Machine-learning estimates for real and hypothetical materials (not first-principles results).

| Crystal | Symmetry | Theory | Remark | Result |
|---|---|---|---|---|
| amorphous SiO<sub>2</sub>/HfO<sub>2</sub> gate stack with 75% In–25% Li oxide dipole layer | - | ML-DFT-r2SCAN | a learned potential made the glass; this method failed a lab check; the HfO2 is largely crystalline | gate threshold voltage shift -0.42 V |
| ZnRh<sub>2</sub>O<sub>4</sub>(111)/CaO<sub>2</sub>H<sub>2</sub>(0001) heterointerface | - | ML-r2SCAN+rVV10 with HSE06 band edges | - | valence band offset ΔE<sub>v</sub> (positive if lower in CaO<sub>2</sub>H<sub>2</sub>) 2.5 eV |
| Ba<sub>2</sub>CrWF<sub>13</sub> | C2/m | ML-r2SCAN+U | - | predicted band gap 3.1 eV |
| NiMoIr<sub>6</sub> | P-6m2 | ML-DFT-r2SCAN | - | incompressibility 346 GPa |